Approximate values from a learned model for real and hypothetical materials (not first-principles results)

Calculations on Ca4Cr15Si7Ge6 in P4/mbm with ML-r²SCAN yield a R at λ = 633 nm of 49 %.
With ML-r²SCAN, we obtain for HfRe3CoIr3 in P-6m2 a R at λ = 633 nm of 58 %.
Calculations on Rh8SiSb2 in C2/m with ML-r²SCAN yield a R at λ = 633 nm of 65 %.
With ML-r²SCAN, we obtain for NiPd6Se4 in P2_12_12 a R at λ = 633 nm of 57 %.
With ML-r²SCAN, we obtain for MgAl5In2Ag5 in I4/mmm a R at λ = 633 nm of 74 %.
With ML-r²SCAN, we obtain for CaYPtAu in Amm2 a R at λ = 633 nm of 44 %.
With ML-r²SCAN, we obtain for PdTe in Cmcm a R at λ = 633 nm of 72 %.
With ML-r²SCAN, we obtain for Ba2AlIr2Pd2Au3 in Pm a R at λ = 633 nm of 51 %.
Calculations on LaGaRh in Pnma with ML-r²SCAN yield a R at λ = 633 nm of 51 %.
Calculations on Pd2Be in I4/mmm with ML-r²SCAN yield a R at λ = 633 nm of 63 %.
With ML-r²SCAN, we obtain for Zr3Mn3V5Cu in Immm a R at λ = 633 nm of 57 %.
Calculations on SrMn13 in Fm-3c with ML-r²SCAN yield a R at λ = 633 nm of 51 %.
With ML-r²SCAN, we obtain for La2Y2Fe2Sn3Pt4 in P-4m2 a R at λ = 633 nm of 49 %.
With ML-r²SCAN, we obtain for La2CoPd3Ge2 in P3m1 a R at λ = 633 nm of 48 %.
With ML-r²SCAN, we obtain for Sr8Mn8Si7Ge in Pm a R at λ = 633 nm of 44 %.
With ML-r²SCAN, we obtain for Zr6AgAl in P4/mmm a R at λ = 633 nm of 63 %.